ML estimates (not calculations)

| formula | symmetry | system | theory | remark | result |
|---|---|---|---|---|---|
| Sc6V2In2Te4Pd5 | Cm | - | ML-r2SCAN+rVV10 | - | shear modulus G 40 GPa |
| AcY7Mn4Sn8 | R-3m | - | ML-r²SCAN | - | bulk modulus K 65 GPa |
| LuAlSeS2(10-11) | R3m | from the bulk band edges | ML-HSE06 | - | VBM depth below vacuum 6.4 eV |
| Sr4LiCa4Ga4Ge | Immm | - | ML-r²SCAN | - | bulk modulus K 30 GPa |
| non-crystalline Hf-Al-Ti-O (cation ratio Hf:Al:Ti = 57:37:6) | - | - | ML-r2SCAN+rVV10 | a learned potential made the glass | mass density 7.3 g/cm^3 |
| interface of Hg0.6875Zn0.3125S0.0625Te0.9375 with AlGaSb (Al fraction 0.375) on a (001) InAs0.5Sb0.5 substrate | - | - | ML-HSE06+SOC | this method failed a lab check | electron barrier from Hg0.6875Zn0.3125S0.0625Te0.9375 into Al0.375Ga0.625Sb 0.7 eV |
| amorphous HfSiO4 with a Pt3Ta metal gate | - | - | ML-r²SCAN | a learned potential made the glass; this method failed a lab check | gate electrode EWF 4.9 eV |
| Sb2S3 | Pnma | - | ML-r²SCAN | - | optical dielectric constant 11 |
| CdZnSeS | Pca2_1 | - | ML-r²SCAN | - | electron band mass 0.15 m₀ |
| ZrVBC | Cmcm | - | ML-PBEsol | - | estimated Eg 0.0 eV |
| Ba5Bi4 | Cmce | Pb on Bi's site | ML-r2SCAN+rVV10 with HSE06 band edges | further charges may be stable | E(−/0) - E_VBM 0.1 eV |
| La2AlGaO6(121) | P2_1/m | - | ML-r²SCAN | - | VBM depth below vacuum 6.3 eV |
| Ba3MgCuSe2O9 | Pmn2_1 | - | ML-r²SCAN | - | hole effective mass mh* 5 m₀ |
| Ba3Sn5Rh14Au12 | P1 | - | ML-r²SCAN | - | bulk resistivity at room temperature 73 μΩ-cm |
| SrTm2SnO6 | R3 | - | ML-r²SCAN | - | hole effective mass mh* 5 m₀ |
| LuPt2Ge | Pnma | - | ML-r2SCAN, from the Fermi surface | - | average Drude plasma frequency 2.8 eV |